Estimated by a model fitted to DFT

| Formula | Method | Remark | Work of separation [J/m²] |
|---|---|---|---|
| P4/mmm NbIr(110) on Pm-3m Ba3SnO(110) | ML-r2SCAN+rVV10 | - | 1.63 |
| YB₆(110) on top of Bi₂Ru₂O₇(110) | ML-r2SCAN+rVV10 | - | 2.65 |
| Pnma MoGe2(001) on P6/mmm TaB2(10-11) | ML-r2SCAN+rVV10 | - | 2.66 |
| Fm-3m Cu(111) on P63/mmc RhTe(10-11) | ML-r2SCAN+rVV10 | - | 2.26 |
| Mo₃Te₄(011̄2) on top of LaYO₃(100) | ML-r2SCAN+rVV10 | this method failed a lab check: work of separation | 0.68 |
| Sr(001) coating on B-terminated TaB₂(0001) (aluminium diboride structure) | ML-r2SCAN+rVV10 | this method has passed no lab check, and failed one on pairs that react | 2.36 |
| InGaP₂(100) [zincblende (110)] on top of TiNiSn(100) | ML-r2SCAN+rVV10 | - | 1.77 |
| Mo₂GaC(101̄2) on top of HfS₂(0001) | ML-r2SCAN+rVV10 | this method failed a lab check: work of separation | 1.06 |
| Hf(0001) coating on TaSi₂(101̄1) (C40 structure) | ML-r2SCAN+rVV10 | this method has passed no lab check, and failed one on pairs that react | 3.92 |
| CuAl(112̄) on top of RbTbS₂(101̄4) | ML-r2SCAN+rVV10 | this method failed a lab check: work of separation | 0.91 |
| Mg(0001) on top of CdTe(100) | ML-r2SCAN+rVV10 | this method failed a lab check: work of separation | 0.56 |
| Y(0001) coating on Pt-terminated PtCoO₂(0001) (delafossite structure) | ML-r2SCAN+rVV10 | this method has passed no lab check, and failed one on pairs that react | 5.92 |